Machine-learning estimates, not calculations

- wurtzite AlN, Li_i interstitial beside Nb in place of one Al atom: estimated HSE06 binding energy (positive if they attract) (Nb_Al(-1) + Li_i(+1) → Nb_Al–Li_i(0)) 1.23 eV
- α-quartz SiO2, Ga at a Si site paired with Re in place of one Si atom: ML-estimated HSE06 complex binding energy with E_F at the valence band's top 0.85 eV
- zinc-blende BAs, complex of Re substituting for B and a vacancy on the B site: ML-predicted HSE06 binding energy when E_F lies at mid-gap 1.99 eV
- wurtzite BeO, extra Li atom between lattice sites adjacent to the C_O substitutional defect: estimated HSE06 reaction energy gain for C_O(-2) + Li_i(+1) → C_O–Li_i(-1) 2.51 eV